Estimates for ideal, clean interfaces

According to ML-predicted r2SCAN+rVV10, Cr(110) on Ti2N(101) (anti-rutile structure) (remark: this method has passed no lab check, and failed one on pairs that react) has a separation work of 3.13 J m⁻².
At the ML-predicted r2SCAN+rVV10 level, L12 ThRh3(110) on L-Mg2NF(001) (remark: this method failed a lab check: work of separation) shows an ideal work of separation (W_sep) of 2.13 J m⁻².
According to ML-predicted r2SCAN+rVV10, tetragonal TiAl(001) on wurtzite CuI(0001)B (remark: this method failed a lab check: work of separation) has an ideal work of separation (W_sep) of 1.91 J m⁻².
At the ML-predicted r2SCAN+rVV10 level, orthorhombic Ta5B6(010) on orthorhombic AlGaN2(110) [wurtzite (10-10)] (remark: this method failed a lab check: work of separation) shows an ideal work of separation (W_sep) of 2.97 J m⁻².
According to ML-predicted r2SCAN+rVV10, hexagonal Ti(0001) on spinel ZnCr2O4(111) (remark: this method failed a lab check: work of separation) has an ideal work of separation (W_sep) of 4.07 J m⁻².
According to ML-predicted r2SCAN+rVV10, the Ir(111)/niobium monoxide-type NbO(110) interface (remark: this method has passed no lab check, and failed one on pairs that react) has a separation work of 3.74 J m⁻².
According to ML-predicted r2SCAN+rVV10, tetragonal Cu2ZnSiTe4(110) on orthorhombic BaZnF4(010) has an ideal work of separation (W_sep) of 0.37 J m⁻².
At the ML-predicted r2SCAN+rVV10 level, P6/mmm SrPd5(10-10) on P63/mmc V2AlC(0001) shows an ideal work of separation (W_sep) of 4.56 J m⁻².
According to ML-predicted r2SCAN+rVV10, hexagonal MoP(10-10) on C49 ZrSi2(021) has an ideal work of separation (W_sep) of 2.07 J m⁻².
At the ML-predicted r2SCAN+rVV10 level, cubic Ge(100) on orthorhombic SrHfO3(101) shows an ideal work of separation (W_sep) of 1.18 J m⁻².
According to ML-predicted r2SCAN+rVV10, the TiAl(101)/Sn-terminated 211 MAX-type Zr2SnC(0001) interface (remark: this method has passed no lab check, and failed one on pairs that react) has a separation work of 2.89 J m⁻².
At the ML-predicted r2SCAN+rVV10 level, hexagonal Ta2AlC(0001) on hexagonal Zn(0001) shows an ideal work of separation (W_sep) of 3.45 J m⁻².
At the ML-predicted r2SCAN+rVV10 level, cubic LaSn3(100) on cubic Nb3Pt(100) shows an ideal work of separation (W_sep) of 2.99 J m⁻².
At the ML-predicted r2SCAN+rVV10 level, CaCu5-type ThIr5(0001) on ε-Ni3N(0001) shows an ideal work of separation (W_sep) of 5.01 J m⁻².
According to ML-predicted r2SCAN+rVV10, P213 PdGa(100) on Fm-3m NaF(100) (remark: this method failed a lab check: work of separation) has an ideal work of separation (W_sep) of 0.39 J m⁻².
According to ML-predicted r2SCAN+rVV10, C2/c Pd5B2(100) on P21/c LaTaO4(100) (remark: this method failed a lab check: work of separation) has an ideal work of separation (W_sep) of 1.13 J m⁻².